Machine-learning estimates (not simulated directly)

## GeO₂(100) (P4₂/mnm)/LuNbO₄(010) (C2/c) junction
ML-r2SCAN+rVV10 results
remark: this method failed a lab check
work of separation: 0.75 J/m²

## LaMg(110) (Pm3̄m)/Ba₂SnO₄(001) (I4/mmm) junction
ML-r2SCAN+rVV10 results
remark: this method failed a lab check
work of separation: 0.93 J/m²

## I41/amd Sn(100) on P63/mcm Y5Si3(0001)
ML-r2SCAN+rVV10 results
remark: this method failed a lab check
work of separation: 2.13 J/m²

## MoTe₂(001) (P2₁/m)/SnF₃(111) (Fm3̄m) junction
ML-r2SCAN+rVV10 results
remark: this method failed a lab check
work of separation: 0.21 J/m²

## ScAs(100) (Fm3̄m)/Ni₃Ge(110) (Pm3̄m) junction
ML-r2SCAN+rVV10 results
remark: this method failed a lab check
work of separation: 2.78 J/m²

## ZnSe(110) (F4̄3m)/CdF₂(110) (Fm3̄m) junction
ML-r2SCAN+rVV10 results
remark: this method failed a lab check
work of separation: 0.97 J/m²

## P6/mmm YSi2(10-10) on Fd-3m Y2Ti2O7(100)
ML-r2SCAN+rVV10 results
remark: this method failed a lab check
work of separation: 1.11 J/m²

## Na(111) (Im3̄m)/HfZrO₄(001) (P1̄) [baddeleyite (001)] junction
ML-r2SCAN+rVV10 results
remark: this method failed a lab check
work of separation: 0.79 J/m²

## TaB₂(0001) (P6/mmm)/Pt₂Si₃(0001) (P6₃/mmc) junction
ML-r2SCAN+rVV10 results
remark: this method failed a lab check
work of separation: 4.10 J/m²

## P-3m1 PtSe2(0001) on Fm-3m NiSi2(111)
ML-r2SCAN+rVV10 results
remark: this method failed a lab check
work of separation: 0.69 J/m²

## SrS₂(112) (I4/mcm)/Cr₂O₃(0001) (R3̄c) junction
ML-r2SCAN+rVV10 results
remark: this method failed a lab check
work of separation: 1.38 J/m²

## YTaO₄(010) (P2/c)/Sc₂O₃(110) (Ia3̄) junction
ML-r2SCAN+rVV10 results
remark: this method failed a lab check
work of separation: 1.58 J/m²

## LaN(100) (Fm3̄m)/TaTe₂(201̄) (C2/m) junction
ML-r2SCAN+rVV10 results
remark: this method failed a lab check
work of separation: 0.72 J/m²

## Fm-3m KF(100) on F-43m CdTe(110)
ML-r2SCAN+rVV10 results
remark: this method failed a lab check
work of separation: 0.19 J/m²

## BaSnO₃(110) (Pm3̄m)/Zn₂SnO₄(011) (Imma) [spinel (111)] junction
ML-r2SCAN+rVV10 results
remark: this method failed a lab check
work of separation: 1.65 J/m²

## Pnma YF3(010) on Fd-3m Ga(110), fit 2
ML-r2SCAN+rVV10 results
remark: this method failed a lab check
work of separation: 0.33 J/m²